However they are worded, all statements below give machine-learned estimates of the named method's results, not calculations or measurements. Some random noise has been added.

The ML-HSE06 value of the binding energy (energy released when two neutral defects form a neutral pair) for a complex of an added Co atom on top of the layer and a single Na adatom at nearest-neighbour separation in monolayer MoTe2 is about 1.28 eV.
Method: ML-HSE06; property: trapping energy (energy released when the neutral cluster binds one more neutral interstitial); structure: a vacant site bordered by two B in substitutional positions in silicon after capturing an extra Mo atom between lattice sites; value: 4.3 eV.
Density functional theory with ML-HSE06 puts the defect-pair binding energy for an interstitial Zr atom next to the Sr-on-Mg substitution in MgO (Fm-3m) (remark: all defects neutral) at 0.9 eV.
Here the work of separation (relaxed, with the impurity staying on whichever surface gives the lower energy) for the Ru(0001)/rutile-type TiO2(110) stack with 5.2e14 P atoms per square centimetre between the layers (remark: not checked against measurements) is given by ML-r2SCAN as about 0.6 J/m².
The total complex binding energy (summed formation energies of the neutral constituents minus that of the neutral cluster) that ML-HSE06 assigns to the AsBeV cluster in Ge is about 2.05 eV.
For Ti occupying one Be site adjacent to N occupying one O site in BeO, the defect binding energy (pair and separate parts all uncharged, positive means bound) at the ML-HSE06 level of theory is about 7.1 eV.
The ML-HSE06 data give the pair binding energy (neutral charge states, negative if unbound) for a pair of adjacent defects in germanium comprising H on a host lattice site and Pd on the Ge sublattice as about 1.4 eV.
ML-r2SCAN | Zr at an interstitial site at the interface between PdSn4 (relaxed from COD 1536196) and Si(110) (remark: an idealized interface) | energy of segregation (dopant at the optimal interface site minus dopant in the semiconductor) | -2.6 eV
Our ML-r2SCAN estimate of the dopant segregation energy for amorphous Ta0.7Ga0.3O2.2 on Si(001) with one Mo atom in an interstitial position at the interface (remark: an idealized interface; a learned potential made the glass) is -0.1 eV.
The defect-defect binding energy that ML-HSE06 assigns to the nearest-neighbour pair of vanadium at an interstitial site and an interstitial O atom in silicon (remark: all defects neutral) is 0.71 eV.
If ML-r2SCAN is used for an interface holding a sheet density of 7.7e14 Cl atoms per cm² between Au(001) and NaCl(001) (rock salt structure) (remark: not checked against measurements), the resulting interfacial work of separation is 0.0 J/m2.
The table lists the ML-r2SCAN relaxed work of separation for Pt(001) on PdCoO2(01-12) (delafossite structure) with 0.89 ML of S trapped beneath the film (remark: not checked against measurements) as 0.70 J/m².
